## amorphous Mg94Y6 oxynitride with 63% N
ML-r2SCAN+rVV10 results
remark: a learned potential made the glass
Young's modulus (Y): 109 GPa

## AuIn2GaO5 [P-3], O vacancy
ML-r2SCAN with HSE06 band edges results
remark: further charges may be stable
acceptor ionization energy (0/−): 1.20 eV

## P63/mmc TiSe(10-10) on Pmn21 AgCd2GaS4(100)
ML-r2SCAN+rVV10 with HSE06 band edges results
remark: this method failed a lab check
electron Schottky barrier: 0.25 eV

## amorphous 30.8Al2O3-32.2SiO2-28HfO2-9.1La2O3 (mol%)
ML-r2SCAN+rVV10 results
remark: a learned potential made the glass
density: 4.83 g/cm^3

## amorphous Sb12Se37Te51
ML-r2SCAN+rVV10 results
remark: a learned potential made the glass
per-atom formation energy: 0.04 eV/atom

## K2NiRuF8 [P-1]
ML-r2SCAN+U results
predicted VBM–CBM gap: 1.02 eV

## zirconium hafnium oxide (ZrHf2O6) [P1], (1-13) surface plane
ML-r2SCAN+U results
surface energy: 1.44 J/m²

## strontium gallium oxide (SrGa2O4) [P2_1/c], strontium self-interstitial (Sr_i), growth conditions most conducive to defect formation
ML-r2SCAN with HSE06 band edges results
remark: further charges may be stable
formation energy ΔEf with the Fermi level at the center of the bandgap: -0.14 eV

## Al5Cr5Ga2Au3 intermetallic [P4/mmm]
ML-r2SCAN meta-GGA results
enthalpy of formation: -0.20 eV/atom

## amorphous Al0.5B0.46Si0.04O0.857N0.442
ML-r2SCAN+rVV10 results
remark: a learned potential made the glass
per-atom formation energy: -2.23 eV/atom

## Cs3H21C18S3N6O7 [P212121]
ML-r2SCAN+rVV10 results
electron effective mass: 10.9 m_e

## C20B14O10Zn [P-1]
ML-r2SCAN+rVV10 results
hole mass: 2.24 m_e

## ordered Ga0.2Al0.8P [Imm2], calcium incorporated on the gallium sublattice (CaGa), growth conditions most conducive to defect formation
ML-r2SCAN with HSE06 band edges results
remark: further charges may be stable
formation energy ΔEf with the Fermi level at the center of the bandgap: 2.31 eV

## Rh2Si on α-Ga2O3(0001)
ML-r2SCAN meta-GGA results
interfacial energy: 1.37 J/m²

## scandium indium oxide (ScIn2O2) [R-3m]
ML-r2SCAN meta-GGA results
free-carrier plasma frequency: 5.10 eV

## Sr2Cu3Ga [Fmmm]
ML-r2SCAN meta-GGA results
predicted VBM–CBM gap: 0.00 eV

## InP0.625Sb0.375/Al0.375Ga0.625As0.375Sb0.625 on InP(001)
ML-HSE06 + SOC results
remark: this method failed a lab check
barrier height for holes going from InP0.625Sb0.375 to Al0.375Ga0.625As0.375Sb0.625: 0.05 eV

## SF6 [R-3]
ML-r2SCAN+rVV10 results
bulk modulus: 11.8 GPa

## Sr5Mg3CuSn [Pnma]
ML-r2SCAN meta-GGA results
enthalpy of formation: -0.18 eV/atom

## HfC on Si(110), with segregated P
ML-r2SCAN meta-GGA results
interfacial energy: 0.88 J/m²

## BaAcCrO4 [I4mm]
ML-HSE06 hybrid DFT results
predicted VBM–CBM gap: 3.84 eV

## MgGeO3 (001) [C2/c], from the bulk band edges
ML-HSE06 hybrid DFT results
VBM depth below vacuum: 8.05 eV

## Al0.125Ga0.875As0.75Sb0.25/Al0.125Ga0.875As0.5625Sb0.4375 on Si0.21875Ge0.78125(001)
ML-HSE06 + SOC results
remark: this method failed a lab check
barrier height for electrons going from Al0.125Ga0.875As0.75Sb0.25 to Al0.125Ga0.875As0.5625Sb0.4375: 0.09 eV

## cesium silver telluride (Cs3AgTe2) [R-3c]
ML-r2SCAN+rVV10 results
predicted VBM–CBM gap: 2.30 eV